These calculated values have been blurred a little, so none is exact.

We report the approximate HSE06 + spin-orbit coupling electron barrier from the first layer into the second for the interface of Si1−xGex (x = 0.875) with Si0.78125Ge0.15625Sn0.0625 (substrate: Si0.25Ge0.75(001)) as -0.62 eV.
Question: For the interface of YLuO3 with SrZrxTi1−xO3 (x = 0.25) (substrate: YLuO3(001)) (remark: this method failed a lab check: barrier for electrons), what is the electron barrier from the first layer into the second in approximate dielectric-dependent hybrid + spin-orbit coupling? Answer: -3.20 eV.
Entry for the interface of In0.4375Ga0.5625As0.5625P0.4375 with AlxGa1−xAs (x = 0.4375) (substrate: AlP0.6875Sb0.3125(001)): approximate HSE06 + spin-orbit coupling electron barrier from the first layer into the second = about 0.6 eV.
The approximate dielectric-dependent hybrid + spin-orbit coupling number for the electron barrier from the first layer into the second of Sr0.5Pb0.5Hf0.75Sn0.25O3/Ba0.5Pb0.5ZrO3 on Sr0.5Pb0.5Hf0.75Sn0.25O3(001) (remark: this method failed a lab check: barrier for electrons) is about 0.08 eV.
Approximate HSE06 + spin-orbit coupling predicts the electron barrier from the first layer into the second for the interface of InxGa1−xAs (x = 0.5625) with InAs1−xPx (x = 0.75) (substrate: InP(001)) to be about -0.2 eV.
We report the approximate HSE06 + spin-orbit coupling electron barrier from the first layer into the second for the interface of Ge with InxGa1−xAs (x = 0.25) (substrate: Ge(110)) (remark: this method failed a lab check: barrier for electrons) as -0.15 eV.
Our approximate HSE06 + spin-orbit coupling estimate of the electron barrier from the first layer into the second for the interface of Ge with In0.1875Ga0.8125As0.0625P0.9375 (substrate: Ge(110)) (remark: this method failed a lab check: barrier for electrons) is about 0.22 eV.
Approximate HSE06 + spin-orbit coupling puts the electron barrier from the first layer into the second for the interface of Cd0.5Mg0.5Se0.0625Te0.9375 with CdTe (substrate: CdTe(001)) at -0.8 eV.
Within the approximate dielectric-dependent hybrid + spin-orbit coupling approximation, the electron barrier from the first layer into the second for the interface of β-(AlxGa1−x)2O3 (x = 0.375) with β-(InxGa1−x)2O3 (x = 0.125) (substrate: β-Ga2O3(010)) takes the value -0.80 eV.
Approximate HSE06 + spin-orbit coupling | the interface of Ge with GaAs1−xSbx (x = 0.25) (substrate: GaAs(110)) (remark: this method failed a lab check: barrier for electrons) | electron barrier from the first layer into the second | -0.08 eV
The approximate HSE06 + spin-orbit coupling result for the electron barrier from the first layer into the second of the interface of Si1−xGex (x = 0.4375) with Si1−xGex (x = 0.59375) (substrate: Ge(001)) is about 0.20 eV.
According to approximate dielectric-dependent hybrid + spin-orbit coupling, the electron barrier from the first layer into the second for the interface of SrHfO3 with CaHfO3 (substrate: SrHfO3(001)) (remark: this method failed a lab check: barrier for electrons) equals 0.17 eV.
